Rough figures, taken from calculations and perturbed at random

With approximate HSE, we obtain for the nitrogen-magnesium pair (N_{O}–Mg_{Hf}) in ferroelectric orthorhombic HfO₂ (remark: the host may rearrange around Mg_Hf–N_O(0); Mg_Hf–N_O(-1) has rearranged away from the named sites; the host may rearrange around Mg_Hf–N_O(-1)) an acceptor ionization energy (0/-1) of 2.06 eV. Calculations on the zirconium-scandium pair (Zr_{Al}–Sc_{Al}) in AlN with approximate HSE yield an association energy (E_F at the VBM, isolated defects minus complex) of 0.05 eV. Calculations on the hydrogen-vacancy pair (Hᵢ–V_{O}) in θ-Al₂O₃ in C2/m, No. 12 with approximate HSE (remark: the atom fills the vacancy) yield a trap depth E_c − E_t (+1/-1) of 1.5 eV. With approximate HSE, we obtain for the tantalum-germanium pair (Ta_{Zr}–Ge_{Zr}) in monoclinic ZrO₂ (remark: some electrons of Ge_Zr–Ta_Zr(-2) may be the host's own) an association energy ((Ge_{Zr}-Ta_{Zr})′′ formed from Ge_{Zr}′′ + Ta_{Zr}×, isolated defects minus complex) of -0.85 eV. With approximate HSE, we obtain for the phosphorus-nitrogen pair (P_{Si}–N_{C}) in 3C-SiC in F4̄3m, No. 216 an association energy (E_F at the CBM, isolated defects minus complex) of -1.01 eV.